Output of a DFT surrogate for materials that may not exist:

ML-r2SCAN+U run on Ba₂Bi₆Ge₃O₁₇ (Cmc2₁, No. 36) (remark: without LO-TO splitting) finished: highest Γ-point phonon frequency = 811 cm⁻¹
ML-r2SCAN meta-GGA run on Li2BaGeS4 (I-42m) (remark: without LO-TO splitting) finished: highest Γ-point phonon frequency = 397 cm⁻¹
ML-r2SCANh run on Ca₂₈O₉P₁₄SeZn₃ (I4/mmm, No. 139) (remark: without LO-TO splitting) finished: highest Γ-point phonon frequency = 493 cm⁻¹
ML-r2SCAN meta-GGA run on BaO₅Sr₄ (C2/m, No. 12) (remark: without LO-TO splitting) finished: highest Γ-point phonon frequency = 415 cm⁻¹
ML-r2SCAN meta-GGA run on F₆KRb₃Tl₂ (C2/m, No. 12) (remark: without LO-TO splitting) finished: highest Γ-point phonon frequency = 279 cm⁻¹
ML-r2SCAN meta-GGA run on Rb6LaMgSi8P2Au3 (P-1) (remark: without LO-TO splitting) finished: highest Γ-point phonon frequency = 498 cm⁻¹
ML-r2SCAN+U run on O₆Sr₂TeTi (P2₁/c, No. 14) (remark: without LO-TO splitting) finished: highest Γ-point phonon frequency = 753 cm⁻¹
ML-r2SCAN+rVV10 run on As₅Co₂Hf₆ (P2₁, No. 4) (remark: without LO-TO splitting) finished: highest Γ-point phonon frequency = 281 cm⁻¹
ML-r2SCAN+rVV10 run on Ba₃In₄Li₄S₁₂Sr (Imma, No. 74) (remark: without LO-TO splitting) finished: highest Γ-point phonon frequency = 424 cm⁻¹
ML-r2SCAN+rVV10 run on Se₃Si₂Te (Cm, No. 8) (remark: without LO-TO splitting) finished: highest Γ-point phonon frequency = 489 cm⁻¹
ML-r2SCAN meta-GGA run on Br₄F₄₄NbSn₃Y₁₁ (Pmm2, No. 25) (remark: without LO-TO splitting) finished: highest Γ-point phonon frequency = 584 cm⁻¹
ML-r2SCAN meta-GGA run on As₂FePdSe₂ (P2₁, No. 4) (remark: without LO-TO splitting) finished: highest Γ-point phonon frequency = 307 cm⁻¹